Estimates for ideal, clean interfaces

When Pnma Ni3B(010) on Pm-3m TbZn(110) is calculated with surrogate r2SCAN+rVV10, the work of separation is 3.8 J/m².
When NdHg (100) on a TaB2 (10-11) substrate is calculated with surrogate r2SCAN+rVV10, the work of separation is 2.7 J/m².
We ran surrogate r2SCAN+rVV10 on P4/nmm ThOSe(001) on F-43m TiNiSn(100) and found that its work of separation is 1.85 J/m².
We ran surrogate r2SCAN+rVV10 on P-6m2 WN(0001) on P63/mmc TiSe(10-10) and found that its work of separation is 3.25 J/m².
We ran surrogate r2SCAN+rVV10 on Y(0001) on RuB2(210) (ruthenium diboride structure) (remark: this method has passed no lab check, and failed one on pairs that react) and found that its work of separation is 3.58 J/m².
When CuSe2 (101) on a Mg2Si (110) substrate is calculated with surrogate r2SCAN+rVV10 (remark: this method failed a lab check: work of separation), the work of separation is 1.35 J/m².
We ran surrogate r2SCAN+rVV10 on GeF2 (100) on a NaCl (100) substrate and found that its work of separation is 0.21 J/m².
When Pm-3n Mo3Ga(110) on P-62m TaN(11-20) is calculated with surrogate r2SCAN+rVV10, the work of separation is 3.63 J/m².
We ran surrogate r2SCAN+rVV10 on Ta2C (0001) on a WC (10-11) substrate and found that its work of separation is 5.69 J/m².
When K2MgH4 (001) on a NaMgAs (001) substrate is calculated with surrogate r2SCAN+rVV10, the work of separation is 0.31 J/m².
We ran surrogate r2SCAN+rVV10 on HoTl (110) on a TaNi3 (100) substrate and found that its work of separation is 3.26 J/m².
We ran surrogate r2SCAN+rVV10 on TlCl (100) on a Bi2SiO5 (100) substrate and found that its work of separation is 0.33 J/m².
When Fm-3m ThN(111) on P21212 Pd7Se4(110) is calculated with surrogate r2SCAN+rVV10, the work of separation is 3.62 J/m².
We ran surrogate r2SCAN+rVV10 on LaOF (100) on an AlF3 (10-14) substrate and found that its work of separation is 0.84 J/m².
We ran surrogate r2SCAN+rVV10 on Fm-3m Mg2Si(110) on Pnna BiTaO4(010) and found that its work of separation is 0.86 J/m².
When Ti5Si3 (0001) on a Sb (0001) substrate is calculated with surrogate r2SCAN+rVV10, the work of separation is 2.19 J/m².